Surrogate-model predictions

{"formula": "wurtzite ZnO", "case": "interstitially diffusing Mn [+1]", "xc": "estimated r2SCAN", "activation energy for migration [eV]": 0.69}
{"formula": "quartz-type GeO2", "case": "+1 state of mobile interstitial W", "xc": "ML-r2SCAN", "migration barrier [eV]": 1.23}
{"formula": "monoclinic Ga2O3", "case": "Re substituting for Ga with O at an interstitial site as its nearest neighbour", "xc": "ML-HSE06", "E_B (neutral) [eV]": 2.15}
{"formula": "wurtzite GaN", "case": "S_N-V_Ga pair", "xc": "ML-estimated HSE06", "binding energy (positive if they attract) (between neutral defects) [eV]": 4.02}
{"formula": "ZrO2", "sg": "P42/nmc", "case": "diffusing Zn interstitials carrying total charge 0, tetragonal", "xc": "ML-estimated r2SCAN", "kinetic barrier to long-range diffusion [eV]": 1.31}
{"formula": "quartz (SiO2)", "sg": "P3221", "case": "complex of a vacancy on the Si sublattice and N occupying one O site at nearest-neighbour separation", "xc": "ML-predicted HSE06", "complex binding energy for total charge -5 [eV]": -2.43}
{"formula": "monoclinic HfO2", "sg": "P21/c", "case": "Y at a site normally held by Hf and the Li_Hf substitutional defect side by side", "xc": "ML-predicted HSE06", "energy lowering upon pairing, Li_Hf(-3) + Y_Hf(-1) → Li_Hf–Y_Hf(-4) [eV]": -0.45}
{"formula": "wurtzite AlN", "sg": "P63mc", "case": "Na_Al-V_Al pair", "xc": "ML-HSE06", "binding energy with the Fermi level at mid-gap [eV]": -0.69}